Approximate values: calculated results with some random noise added.

The approximate HSE06+SOC number for the band offset VBM(CdS$_{0.5}$Te$_{0.5}$) − VBM(GaSb) of the CdS$_{0.5}$Te$_{0.5}$/GaSb interface (substrate: AlSb(110)) is -1.29 eV.
Based on approximate dielectric-dependent hybrid+SOC, the band offset VBM(β-Al$_{0.25}$Ga$_{1.75}$O$_{3}$) − VBM(β-AlIn$_{0.5}$Ga$_{0.5}$O$_{3}$) for the β-Al$_{0.25}$Ga$_{1.75}$O$_{3}$/β-AlIn$_{0.5}$Ga$_{0.5}$O$_{3}$ interface (substrate: β-Ga$_{2}$O$_{3}$(−201)) (remark: this method failed a lab check: barrier for holes) is estimated at 0.01 eV.
Our approximate dielectric-dependent hybrid+SOC estimate of the band offset VBM(β-Al$_{1.5}$Ga$_{0.5}$O$_{3}$) − VBM(β-Al$_{1.25}$Ga$_{0.75}$O$_{3}$) for β-Al1.5Ga0.5O3/β-Al1.25Ga0.75O3 on β-Al1.5Ga0.5O3(010) (remark: this method failed a lab check: barrier for holes) is 0.18 eV.
The approximate HSE06+SOC result for the band offset VBM(In$_{0.4375}$Al$_{0.125}$Ga$_{0.4375}$P) − VBM(GaAs) of the In$_{0.4375}$Al$_{0.125}$Ga$_{0.4375}$P/GaAs interface (substrate: GaAs(110)) is -0.5 eV.
Our approximate HSE06+SOC estimate of the band offset VBM(CdSe$_{0.625}$Te$_{0.375}$) − VBM(Zn$_{0.3125}$Mg$_{0.6875}$Te) for the CdSe$_{0.625}$Te$_{0.375}$/Zn$_{0.3125}$Mg$_{0.6875}$Te interface (substrate: MgSe$_{0.4375}$Te$_{0.5625}$(001)) is about 0.12 eV.
With the approximate HSE06+SOC functional, the band offset VBM(Hg$_{0.0625}$Mg$_{0.9375}$S) − VBM(Zn$_{0.4375}$Cd$_{0.5625}$S$_{0.375}$Se$_{0.625}$) for the Hg$_{0.0625}$Mg$_{0.9375}$S/Zn$_{0.4375}$Cd$_{0.5625}$S$_{0.375}$Se$_{0.625}$ interface (substrate: ZnSe(001)) works out to about -1.1 eV.
This section concerns the GaAs$_{0.0625}$P$_{0.9375}$/AlP interface (substrate: AlP(001)), whose band offset VBM(GaAs$_{0.0625}$P$_{0.9375}$) − VBM(AlP) in approximate HSE06+SOC is 0.93 eV.
Next is the Al$_{0.0625}$Ga$_{0.9375}$P/In$_{0.125}$Ga$_{0.875}$P interface (substrate: AlAs$_{0.375}$P$_{0.625}$(001)), where approximate HSE06+SOC puts the band offset VBM(Al$_{0.0625}$Ga$_{0.9375}$P) − VBM(In$_{0.125}$Ga$_{0.875}$P) at -0.15 eV.
Within approximate HSE06+SOC, the band offset VBM(GaAs) − VBM(In$_{0.1875}$Ga$_{0.8125}$As$_{0.3125}$P$_{0.6875}$) for the GaAs/In$_{0.1875}$Ga$_{0.8125}$As$_{0.3125}$P$_{0.6875}$ interface (substrate: GaAs(110)) comes to about 0.32 eV.
For Si0.28125Ge0.71875/Si on Si0.21875Ge0.78125(001), the band offset VBM(Si$_{0.28125}$Ge$_{0.71875}$) − VBM(Si) expected from approximate HSE06+SOC is about 0.49 eV.
Result for the In$_{0.75}$Ga$_{0.25}$As/AlSb interface (substrate: GaSb(110)), approximate HSE06+SOC level, band offset VBM(In$_{0.75}$Ga$_{0.25}$As) − VBM(AlSb): about -0.10 eV.
If approximate HSE06+SOC is used for the AlAs/Al$_{0.0625}$Ga$_{0.9375}$As interface (substrate: GaAs(001)), the resulting band offset VBM(AlAs) − VBM(Al$_{0.0625}$Ga$_{0.9375}$As) is about -0.40 eV.
System: the Zn$_{0.4375}$Cd$_{0.5625}$S/Zn$_{0.25}$Mg$_{0.75}$S interface (substrate: GaAs(110)); functional: approximate HSE06+SOC; band offset VBM(Zn$_{0.4375}$Cd$_{0.5625}$S) − VBM(Zn$_{0.25}$Mg$_{0.75}$S): 0.67 eV.
With exchange and correlation described by approximate HSE06+SOC, the band offset VBM(In$_{0.3125}$Al$_{0.6875}$As$_{0.125}$P$_{0.875}$) − VBM(AlAs) for the In$_{0.3125}$Al$_{0.6875}$As$_{0.125}$P$_{0.875}$/AlAs interface (substrate: GaAs(001)) is -0.4 eV.
For the Si/Si$_{0.75}$Ge$_{0.25}$ interface (substrate: Si$_{0.75}$Ge$_{0.25}$(001)), the band offset VBM(Si) − VBM(Si$_{0.75}$Ge$_{0.25}$) expected from approximate HSE06+SOC is about 0.1 eV.
Here the band offset VBM(β-Al$_{0.5}$In$_{0.25}$Ga$_{1.25}$O$_{3}$) − VBM(β-Al$_{0.25}$Ga$_{1.75}$O$_{3}$) for β-Al0.5In0.25Ga1.25O3/β-Al0.25Ga1.75O3 on β-In0.25Ga1.75O3(001) (remark: this method failed a lab check: barrier for holes) is given by approximate dielectric-dependent hybrid+SOC as about -0.01 eV.
The approximate HSE06+SOC number for the band offset VBM(CdS$_{0.625}$Te$_{0.375}$) − VBM(Al$_{0.375}$Ga$_{0.625}$Sb) of the CdS$_{0.625}$Te$_{0.375}$/Al$_{0.375}$Ga$_{0.625}$Sb interface (substrate: GaSb(110)) is about -1.4 eV.
